(110)-oriented ZnThP$_{2}$ surface (I$\bar{4}$2d); an ML model of the study of adsorption in HSE06+D4 (starting from r2SCAN's structures); CO adsorption energy (HSE06+D4): -0.79 eV
(01$\bar{1}$3)-oriented Pd$_{8}$Pt$_{3}$Se$_{14}$ surface (P$\bar{3}$m1); an ML model of the study of adsorption in HSE06+D4 (starting from r2SCAN's structures); OH adsorption energy (HSE06+D4): 0.58 eV